formula  functional  remark  result
amorphous Te16Ga12Si6Se66  ML-r2SCAN+D3  a learned potential made the glass  predicted Eg (without band tails) 1.29 eV
amorphous Sr29.9Mg14.3Ta3.3O52.5  ML-HSE  a learned potential made the glass  predicted band gap (tail states included) 4.13 eV
amorphous Ga30S70  ML-HSE  a learned potential made the glass  predicted Eg (without band tails) 2.59 eV
amorphous SiAsS (atomic ratio Si:As:S = 6:30:64)  ML-HSE  a learned potential made the glass  predicted Eg (without band tails) 2.90 eV
amorphous La21.4Al11.7Si5.8O61.2  ML-HSE  a learned potential made the glass  predicted band gap (tail states included) 5.30 eV
amorphous Mg21.3Si12.1Al8.4O58.2  ML-r²SCAN  a learned potential made the glass  predicted band gap (tail states included) 4.06 eV
amorphous Si–La–Sc–O–N (17.9 at.% Si, 17.1 at.% La, 5.7 at.% Sc, 38 at.% O and 21.4 at.% N)  ML-r²SCAN  a learned potential made the glass  predicted band gap (tail states included) 3.05 eV
amorphous AsTe (atomic ratio As:Te = 61:39)  ML-r2SCAN+D3  a learned potential made the glass  predicted Eg (without band tails) 1.06 eV